Machine-learning estimates, not calculations

C on O's site next to interstitial F in wurtzite ZnO was studied in ML-predicted HSE06 (remark: shallow levels aren't counted), where its transition level for 0/-1 relative to the VBM equals 1.95 eV.
Ta on Hf's site next to interstitial Li in monoclinic HfO2 was studied in ML-estimated HSE06 (remark: shallow levels aren't counted), where its 0/-1 level, VBM-referenced equals 5.58 eV.
Within ML-estimated HSE06, an extra, interstitial N atom beside Mg replacing a Zr atom in monoclinic ZrO2 (remark: shallow levels aren't counted) is found to have a -1/-3 thermodynamic level (from VBM) of 3.2 eV.
Within ML-estimated HSE06, the P_O-Zr_In pair in cubic In2O3 (remark: shallow levels aren't counted) is found to have a transition level above valence band (+4/+2) of 1.3 eV.
Substitutional Ga on the Ti site and Y occupying one Ti site on neighbouring sites in anatase TiO2 was studied in surrogate HSE06 (remark: shallow levels aren't counted), where its 0/-1 ionization level above the VBM equals 1.18 eV.
Within ML-HSE06, As on Ga's site next to interstitial K in wurtzite GaN (P63mc) (remark: shallow levels aren't counted) is found to have an energy of the +1/0 transition above the valence band top of 3.18 eV.
The Al_Si-As_O complex in orthorhombic Si2N2O was studied in ML-estimated HSE06 (remark: shallow levels aren't counted), where its location of ε(-1/-2) above the valence band edge equals 3.79 eV.
The O_Al substitutional defect as a nearest neighbour of a single As atom replacing Al in theta-Al2O3 (C2/m) was studied in ML-HSE06 (remark: shallow levels aren't counted), where its thermodynamic charge transition level (-3/-5) from the valence band equals 6.51 eV.
Within ML-HSE06, N substituting for F next to Zn at a site normally held by Ca in CaF2 (Fm-3m) (remark: shallow levels aren't counted) is found to have a ε(-1/-2) − E_V of 5.19 eV.
A complex of Cl in place of one C atom and a Cl_C substitution in 3C-SiC was studied in ML-HSE06 (remark: shallow levels aren't counted), where its +2/+1 charge-state transition energy above the VBM equals 2 eV.
Within estimated HSE06, S on N's site next to a vacancy of Si in beta-Si3N4 (remark: shallow levels aren't counted) is found to have a thermodynamic charge transition level (+1/0) from the valence band of 0.69 eV.
Within ML-predicted HSE06, the Li_i defect directly beside interstitial Co in diamond cubic Si (Fd-3m) (remark: shallow levels aren't counted) is found to have a position of the +1/0 level above the VBM of 1 eV.
A beryllium interstitial beside yttrium on the silicon site in low quartz (SiO2) was studied in estimated HSE06 (remark: shallow levels aren't counted), where its +1/-1 level relative to the VBM equals 6.23 eV.
The Cu_i-N_i pair in germanium was studied in ML-predicted HSE06 (remark: shallow levels aren't counted), where its transition level above valence band (+1/0) equals 0.09 eV.
B replacing a N atom next to Cd in place of one B atom in bulk hexagonal BN was studied in estimated HSE06 (remark: shallow levels aren't counted), where its ε(+3/+2) − E_V equals 0.47 eV.
Within estimated HSE06, the nearest-neighbour pair of a single In atom replacing Ge and interstitial Li in rutile GeO2 (P42/mnm) (remark: shallow levels aren't counted) is found to have a +1/0 level relative to the VBM of 0.05 eV.
Within ML-HSE06, the Au_C-C_i complex in diamond (remark: shallow levels aren't counted) is found to have a transition level for -1/-2 relative to the VBM of 4.29 eV.
The P_Hf-V_O complex in HfZrO4 (Pc) (an ordered alloy) was studied in ML-estimated HSE06 (remark: shallow levels aren't counted), where its thermodynamic charge transition level (-1/-2) from the valence band equals 4.81 eV.
Hf on Mo's site next to interstitial N in bulk 2H-MoS2 was studied in ML-HSE06 (remark: shallow levels aren't counted), where its thermodynamic 0/-1 level above the valence band equals 0.26 eV.
Within ML-predicted HSE06, a nearest-neighbor pair of a Ni interstitial and substitutional Y on the Zn sublattice in zinc-blende ZnS (remark: shallow levels aren't counted) is found to have a ε(+1/-1) referenced to the valence band edge of 3.11 eV.
Within ML-predicted HSE06, Mn at an interstitial site and a single As atom replacing O on neighbouring sites in cubic Sc2O3 (Ia-3) (remark: shallow levels aren't counted) is found to have a transition level above valence band (+2/+1) of 2.46 eV.
Within ML-predicted HSE06, H at an interstitial site in the first coordination shell of Nb at a site normally held by Ga in ZB GaAs (remark: shallow levels aren't counted) is found to have a 0/-1 charge-state transition energy above the VBM of 1.11 eV.
Within ML-HSE06, phosphorus in place of one nitrogen atom beside beryllium on the aluminum site in wurtzite AlN (remark: shallow levels aren't counted) is found to have a transition level for +1/0 relative to the VBM of 1.39 eV.